Estimated by a model fitted to DFT

Fd-3m LaNi2(100) on Pmn21 WTe2(001) by surrogate r2SCAN+rVV10 -> work of interfacial separation 1.15 J/m²
film of tetragonal BaTiO3(110) on monoclinic MgMoO4(110) by surrogate r2SCAN+rVV10 -> work of interfacial separation 0.8 J/m²
film of hexagonal Ta2AlC(0001) on trigonal TiTe2(0001) by surrogate r2SCAN+rVV10 -> work of interfacial separation 1.91 J/m²
Pnnm RuSb2(010) on Pmn21 Cu2HgSiS4(110) by surrogate r2SCAN+rVV10 -> work of interfacial separation 0.71 J/m²